Estimates for ideal, clean interfaces

formula & method & remark & interfacial work of separation [J m-2] \\
\hline
Fm-3m NdS(100) on P63/mmc YSF(10-10) & surrogate r²SCAN+rVV10 & this method failed a lab check: work of separation & 0.83 \\